Si0.58Ta0.42O1.607N0.402 glass by an ML model of a learned potential → density 4.6 g/cm³
Ga63Se37 glass by an ML model of a learned potential → density 4.7 g/cm³
amorphous Y67As33 oxide by an ML model of a learned potential → density 4.8 g/cm³
As11Sb17Te72 glass by an ML model of a learned potential → density 5.9 g/cm³
Ta0.32Si0.25Al0.23Mg0.2O0.923N0.615 glass by an ML model of a learned potential → density 5.1 g/cm³
41.8Al2O3-38.3TiO2-19.9SiO2 glass (mol%) by an ML model of a learned potential → density 3.2 g/cm³
As18Ga3Se79 glass by an ML model of a learned potential → density 4.2 g/cm³
amorphous Al73Mg24Se3 oxide by an ML model of a learned potential → density 2.9 g/cm³
amorphous Pb34Sb16Si5S45 by an ML model of a learned potential → density 4.9 g/cm³
As39Ge13Sb14S34 glass by an ML model of a learned potential → density 4.1 g/cm³
amorphous Ta67Ge33 oxide by an ML model of a learned potential → density 5.5 g/cm³
amorphous Al75Si13Ta12 oxide by an ML model of a learned potential → density 3.6 g/cm³
Mg0.51Si0.49O0.761N0.486 glass by an ML model of a learned potential → density 2.8 g/cm³
46.7Ta2O5-20Al2O3-33.3SiO2 glass (mol%) by an ML model of a learned potential → density 5.1 g/cm³
amorphous Si79Mg21 oxynitride with 16% N by an ML model of a learned potential → density 2.5 g/cm³
Te49Ge10Se41 glass by an ML model of a learned potential → density 4.9 g/cm³